Estimates for ideal, clean interfaces

With ML-r2SCAN+rVV10, we obtain for LuIr<sub>2</sub>(100)/NiAl(110) a separation work of 3.69 J/m2.
Calculations on Ba<sub>3</sub>Nb<sub>2</sub>O<sub>8</sub>(0001)/CaCrO<sub>4</sub>(110) with ML-r2SCAN+rVV10 yield a separation work of 0.63 J/m2.
Calculations on Ag<sub>2</sub>SeO<sub>4</sub>(011)/Zn<sub>2</sub>SnO<sub>4</sub>(010) [spinel (110)] with ML-r2SCAN+rVV10 yield a separation work of 1.25 J/m2.
With ML-r2SCAN+rVV10, we obtain for Nb<sub>3</sub>B<sub>2</sub>(100)/AlSb(110) (remark: this method failed a lab check: work of separation) a separation work of 2.88 J/m2.
With ML-r2SCAN+rVV10, we obtain for Ir<sub>3</sub>Si(001)/Cu<sub>2</sub>ZnSnS<sub>4</sub>(100) (remark: this method failed a lab check: work of separation) a separation work of 2.73 J/m2.
With ML-r2SCAN+rVV10, we obtain for Fd-3m ZnCr2O4(100) on I-42d ZnSnAs2(100) a separation work of 1.69 J/m2.
Calculations on the interface between Al(111) and N-ended TaN(11−21) (ε-TaN structure) with ML-r2SCAN+rVV10 (remark: this method has passed no lab check, and failed one on pairs that react) yield an ideal work of separation (W<sub>sep</sub>) of 2.41 J/m2.
With ML-r2SCAN+rVV10, we obtain for P42/mnm TaO2(100) on Pm-3m NdB6(111) a separation work of 1.53 J/m2.
With ML-r2SCAN+rVV10, we obtain for Ac(111)/ScPd<sub>3</sub>(110) a separation work of 3.44 J/m2.
Calculations on SiB<sub>3</sub>(100)/AlSb(110) with ML-r2SCAN+rVV10 yield a separation work of 2.13 J/m2.
With ML-r2SCAN+rVV10, we obtain for MnF<sub>2</sub>(100)/ferroelectric orthorhombic HfO<sub>2</sub>(100) a separation work of 1.39 J/m2.
With ML-r2SCAN+rVV10, we obtain for the interface between W(110) and LiAlO<sub>2</sub>(100) (γ-LiAlO2 type) (remark: this method failed a lab check: a work of adhesion's change between two substrates) an ideal work of separation (W<sub>sep</sub>) of 1.15 J/m2.
With ML-r2SCAN+rVV10, we obtain for Ti<sub>2</sub>O(10-10)/tetragonal MoO<sub>2</sub>(100) a separation work of 4.51 J/m2.
Calculations on TaTe<sub>2</sub>(20-1)/PbSb<sub>2</sub>O<sub>6</sub>(11-20) with ML-r2SCAN+rVV10 (remark: this method failed a lab check: work of separation) yield a separation work of 0.32 J/m2.
With ML-r2SCAN+rVV10, we obtain for ScPd<sub>3</sub>(110)/FeNi<sub>3</sub>(110) a separation work of 3.4 J/m2.
With ML-r2SCAN+rVV10, we obtain for MnTe(0001)/MgWO<sub>4</sub>(110) a separation work of 0.75 J/m2.